Surrogate-model predictions

1. wurtzite AlN, pair made of zinc substituting for aluminum and a carbon interstitial: ML-predicted DFT-HSE06 E_bind ((Zn_Al-C_i)′′′ from Zn_Al′ + C_i′′, isolated defects minus complex) -0.72 eV
2. fluorite CaF2, pair made of zinc substituting for calcium and an oxygen interstitial: estimated DFT-HSE06 E_bind ((Zn_Ca-O_i)^•• from Zn_Ca^• + O_i^•, isolated defects minus complex) 0.32 eV
3. HfO2 (P21/c), P migration by the vacancy mechanism, monoclinic, on O's site, paired with a vacancy of O, charge +3: estimated DFT-r2SCAN migration barrier 2.43 eV
4. 3C-GaP, pair made of lithium substituting for gallium and tellurium substituting for phosphorus: estimated DFT-HSE06 (remark: shallow levels aren't counted) charge-state transition level (0/-1) under the CBM 1.98 eV